OK so Pr2S7Ir2 has an ML-estimated Debye temperature of 310 K.
OK so Si4H4Se has an ML-estimated Debye temperature of 240 K.
OK so YCu3Ru4O12 has an ML-estimated Debye temperature of 490 K.
OK so Ga8MnY2 has an ML-estimated Debye temperature of 290 K.
OK so NiLaP2 has an ML-estimated Debye temperature of 440 K.
OK so Os3Sn2Lu has an ML-estimated Debye temperature of 290 K.
OK so NaC8 has an ML-estimated Debye temperature of 600 K.
OK so AuCuFe2 has an ML-estimated Debye temperature of 270 K.
OK so Ni4EuAs12 has an ML-estimated Debye temperature of 320 K.